ML-r2SCAN with HSE06 band edges predicts that a film of Zr2Ga on Ge(110) (remark: this method failed a lab check) has a φ_Bn of 0.51 eV.
ML-r²SCAN predicts that IrB2 [Pmmn] (remark: without LO-TO splitting) has a highest Γ-point phonon frequency of 820 cm^-1.